InBO2 (R-3m, #166), at 300 K
functional: ML-r2SCAN
isotopically pure lattice thermal conductivity: 3.7 W/(m·K)

RbCd4P3 (R-3m, #166)
functional: ML-r²SCAN+rVV10
r2SCAN-BTE orientationally averaged lattice thermal conductivity at 300 K in the isotopically pure limit: 1.23 W/(m·K)

SrAu2SiSe4 (C2/m, #12), temperature: 300
functional: ML-r²SCAN+rVV10
r2SCAN-BTE orientationally averaged lattice thermal conductivity at 300 K in the isotopically pure limit: 0.83 W/(m·K)

PdSnS3 (C2/m, #12), at 300 K
functional: ML-r²SCAN+rVV10
isotopically pure lattice thermal conductivity: 11.4 W/(m·K)